Sr2WO5 [Pnma] by ML-r²SCAN => m_h 4.2 m_e
Dy3LuP4Se16 [I41/amd] by ML-r²SCAN => Tr(κ_L)/3 of the isotopically pure material at 300 K (BTE, r2SCAN functional) 0.52 W/(m·K)